| formula | space group | case | theory | remark | result |
|---|---|---|---|---|---|
| monolayer PtTe2 on ZrSiTe | - | - | ML-r2SCAN+rVV10 | - | unrelaxed work of separation W_sep 0.3 J/m^2 |
| monoclinic Mn3Zn9Cr4O24 | P2_1/m | - | ML-r2SCAN+U | - | shear modulus of elasticity 54 GPa |
| cubic MgGa2S4 | Fd-3m | Ga-on-S antisite (GaS) | ML-r2SCAN+rVV10 with HSE06 band edges | further charges may be stable | (−/0) defect level above the top of the valence band 2.4 eV |
| tetragonal TaVSn(001) surface | P4/nmm | - | ML-GGA-PBEsol | - | surface energy γ 0.7 J/m^2 |
| monoclinic Mg2Ag2HfS5 | C2/m | - | ML-r²SCAN | - | shear modulus of elasticity 25 GPa |
| orthorhombic LaAlO3 | Pnma | - | ML-r²SCAN | - | average lattice thermal conductivity κL at 300 K without isotope scattering (Boltzmann transport equation, r2SCAN) 9 W/(m K) |
| Sc2TiRh2 | P-3m1 | - | ML-r²SCAN | - | shear modulus of elasticity 39 GPa |
| rhombohedral In2GeSe5 | R-3m | - | ML-r2SCAN+rVV10 | - | shear modulus of elasticity 17 GPa |
| glassy Si0.63Hf0.37O1.479N0.347 | - | - | ML-r2SCAN with HSE06's shift | a learned potential made the glass; this method failed a lab check | estimated optical gap E_opt from Tauc extrapolation 4.8 eV |
| largely disordered Mo3Lu/amorphous ZrO2 | - | - | ML-r²SCAN | a learned potential made the glass; this method failed a lab check | EWF 3.7 eV |
| K2Cd2Ge2S7 | P-31m | - | ML-r²SCAN | - | electron effective mass 0.3 m_e |
| trigonal Cs2Ag(0001) surface | P-3m1 | - | ML-r2SCAN+rVV10 | - | WF 2.1 eV |
| β-Al1.5Ga0.5O3/β-Ga2O3 interface, pseudomorphic on β-Ga2O3(010) | - | - | an ML model of a dielectric-dependent hybrid + SOC | this method failed a lab check | Ev(first layer) - Ev(second layer) -0.1 eV |
| monoclinic PbIBr6 | P2_1 | - | ML-r2SCAN+rVV10 | - | electron effective mass 6 m_e |
| triclinic K3GeO3(NH2) | P-1 | - | ML-r²SCAN | - | electronic contribution to the dielectric constant 2.6 |
| Au(111)/TlSbTe2(01-12) stack | - | - | ML-r2SCAN+rVV10 with HSE06 band edges | this method failed a lab check | n-type barrier height 0.0 eV |